Calculated results with some random noise added

Within approximate r2SCAN, B migration by the interstitial mechanism in Ta (space group Im-3m) (bcc) is found to have a migration barrier (in all three dimensions) of 0.82 eV.

The +1 state of the K interstitial in orthorhombic Si2N2O was studied in approximate r2SCAN, where its migration energy (along [0 0 1]) equals 0.84 eV.

As_int, q = 0 in WSe2 (bulk 2H, unpaired electrons: 1) was studied in approximate HSE06, where its migration barrier (within the (0 0 1) plane) equals 0.94 eV.

The interstitial Ar atom [0] in GaP (zinc-blende) was studied in approximate r2SCAN, where its rate-limiting migration barrier (in all three dimensions) equals 0.63 eV.

Within approximate r2SCAN, interstitially diffusing Ni, q = 0 in InP (zinc-blende) is found to have a migration barrier (in all three dimensions) of 0.49 eV.

Within approximate r2SCAN, the interstitial Ca atom, q = +2 in zinc-blende GaAs is found to have a migration energy (in all three dimensions) of 1.15 eV.

The interstitial Ta atom with charge +2 in zinc-blende ZnTe (unpaired electrons: 3) was studied in approximate HSE06 (remark: The search reached its limit of time before it had tried every likely hop, so a lower path is likelier than usual; If the spin changes on the way, to 1 unpaired electrons, the barrier in r2SCAN could be as low as 1.74 eV), where its diffusion barrier (in all three dimensions) equals 1.68 eV.

Within approximate r2SCAN, Zn hopping via vacancies in CaF2 (space group Fm-3m) (fluorite-type, on Ca's site, paired with a vacancy of Ca, charge -2) is found to have a long-range migration barrier (in all three dimensions) of 2.08 eV.

Within approximate HSE06, interstitially diffusing W in the +1 charge state in Si (diamond-cubic, unpaired electrons: 1) (remark: If the spin changes on the way, to 3 unpaired electrons, the barrier in r2SCAN could be as low as 2.05 eV; If the spin changes on the way, to 3 unpaired electrons, the barrier in HSE06 could be as low as 1.92 eV) is found to have a migration enthalpy (in all three dimensions) of 2.48 eV.

Diffusing Cl interstitials with charge +1 in BeO (space group P63mc) (wurtzite) was studied in approximate HSE06, where its migration energy (within the (0 0 1) plane) equals 1.8 eV.

Si migration by the vacancy mechanism in Ge (space group Fd-3m) (diamond-cubic, on Ge's site, paired with a vacancy of Ge, charge -2, unpaired electrons: 2) was studied in approximate HSE06 (remark: The lowest form has the vacancy as far from the guest as the definition allows, so they may repel, and be kept together only by the definition; At the lowest form or the saddle a carrier is only weakly bound, and spreads over much of the supercell; If the spin changes on the way, to 0 unpaired electrons, the barrier in r2SCAN could be as low as 0.39 eV; If the spin changes on the way, to 0 unpaired electrons, the barrier in HSE06 could be as low as 0.41 eV), where its energy barrier for diffusion (excluding formation) (in all three dimensions) equals 0.36 eV.

Within approximate HSE06, interstitial Ag, q = +1 in BN (zinc-blende) is found to have a migration energy (in all three dimensions) of 1.74 eV.

Within approximate HSE06, the -1 state of Br_i in GaN (wurtzite) is found to have a long-range migration barrier (in all three dimensions) of 1.77 eV.

Diffusing In interstitials in the +3 charge state in YOF (rhombohedral) was studied in approximate r2SCAN (remark: r2SCAN's barrier changed by +0.36 eV from the smaller supercell to the larger, so it may not be converged in the cell's size; In r2SCAN the search met a form with two or more host atoms on other elements' sites, 3.2 eV under the path's top; The lowest form's or the saddle's largest moves, in the smaller cell and then in HSE06, add up to over 0.8 Å, so HSE06's value is less sure), where its hopping barrier for long-range diffusion (within the (0 0 1) plane) equals 3.55 eV.

The -1 state of F atom at an interstitial site in Y2O3 (space group Ia-3) (bixbyite) was studied in approximate r2SCAN, where its migration enthalpy (in all three dimensions) equals 1.61 eV.

In migration by the interstitial mechanism in HfO2 (space group Pca21) (polar orthorhombic, charge +3) was studied in approximate r2SCAN (remark: r2SCAN's barrier changed by +0.53 eV from the smaller supercell to the larger, so it may not be converged in the cell's size), where its migration barrier (along [0 0 1]) equals 1.92 eV.